Rough figures, taken from calculations and perturbed at random

corundum (aluminum oxide), Ge_Al–Ge_Al pair by approximate HSE06 => binding energy (positive if they attract) (between neutral defects) 1.33 eV
sinoite (disilicon dinitride oxide), Al_Si–V_O pair by approximate HSE06 => binding energy (positive if they attract) (Al_Si(-1) + v_O(0) → Al_Si–v_O(-1)) 0.13 eV
BN (F-43m), C on B's site next to C on B's site by approximate HSE06 => binding energy (positive if they attract) (C_B(0) + C_B(+1) → C_B–C_B(+1)) 0.47 eV
4H-silicon carbide, N_C–Ti_Si pair by approximate HSE06 => binding energy (positive if they attract) (N_C(+1) + Ti_Si(-1) → N_C–Ti_Si(0)) 1.4 eV
aluminum nitride, C_N–Hᵢ pair by approximate HSE06 => binding energy (positive if they attract) (C_N(-1) + H_i(-1) → C_N–H_i(-2)) -0.44 eV
gallium(III) nitride, Ca_Ga–Ca_Ga pair by approximate HSE06 => binding energy (positive if they attract) (Fermi level at the conduction band's bottom) -0.69 eV
c-indium(III) oxide, C_O–Mo_In pair by approximate HSE06 (remark: a level of C_O–Mo_In may be missing; at or just beyond a band edge in HSE06) => transition level above valence band (+1/0) 2.68 eV
zinc-blende boron arsenide, C_As–Si_As pair by approximate HSE06 => binding energy (positive if they attract) (Fermi level at the valence band's top) -0.61 eV
hexagonal lanthana, Al_La–Y_La pair by approximate HSE06 (remark: the host may rearrange around Al_La–Y_La(+1)) => binding energy (positive if they attract) (Al_La(+1) + Y_La(0) → Al_La–Y_La(+1)) -0.06 eV
CaF2 (Fm-3m), vacancy of F next to a vacancy of F by approximate HSE06 => binding energy (positive if they attract) (v_F(-1) + v_F(0) → v_F–v_F(-1)) 0.58 eV
silicon, B_Si–Se_Si pair by approximate HSE06 => binding energy (positive if they attract) (between neutral defects) 1.47 eV
IGZO (P2/m), Al_Ga–Al_Ga pair, ordered alloy phase by approximate HSE06 => binding energy (positive if they attract) (between neutral defects) 0.32 eV